Estimates from a network trained on simulations for possibly hypothetical materials:

When ScCo2B4 [Immm] is calculated with ML-DFT (r2SCAN), the elastic constant (C13) is 113 GPa.
When Cu<sub>8</sub>Rb<sub>3</sub>S<sub>6</sub> [C2/m] is calculated with ML-DFT (r2SCAN), the elastic constant (C13) is 27 GPa.
When Ba<sub>2</sub>In<sub>3</sub>Pt<sub>2</sub>Zn [Cm] is calculated with ML-DFT (r2SCAN), the elastic constant (C13) is 34 GPa.
When AsC<sub>2</sub>V<sub>4</sub>Zr [P-6m2] is calculated with ML-DFT (r2SCAN), the elastic constant (C13) is 145 GPa.